Task: estimate the ML-r2SCAN+rVV10 with HSE06 band edges result for the CuAu (101)/LaInO3 (100) (orthorhombic perovskite structure) interface.
Answer: Schottky barrier to the conduction band 1.82 eV

Q: What does ML-r²SCAN give for monoclinic LiAg3Te2 [P21/c]?
A: The clamped-ion permittivity ε_∞ computed with the r2SCAN functional is 11.3.

Task: estimate the ML-r²SCAN result for GaAs (110) contacted by Nb3Sn.
Answer: interface energy 0.64 J m⁻²

Q: What does ML-r²SCAN give for amorphous SiO2/HfO2 with a mixed-oxide dipole layer (75% W, 25% Mg) (remark: a learned potential made the glass; this method failed a lab check; the HfO2 is largely crystalline)?
A: The ΔVt is -0.194 V.

Q: What does ML-r2SCAN with HSE06 band edges give for ScNi on diamond(001) (remark: this method failed a lab check)?
A: The Schottky barrier to the conduction band is 4.08 eV.

Task: estimate the ML-r²SCAN result for the Ag host with Ba solute at T = 800 K.
Answer: GB segregation free energy -1.30 eV

Q: What does ML-r²SCAN give for lanthanum silicon yttrium oxide glass (Si/(La+Si+Y) = 0.3, Y/(La+Si+Y) = 0.15) (remark: a learned potential made the glass)?
A: The ΔE_form is -3.47 eV atom⁻¹.

Task: estimate the ML-r²SCAN result for the (40-1) surface of Sr3Au4In7 [C2/m].
Answer: surface formation energy 0.70 J m⁻²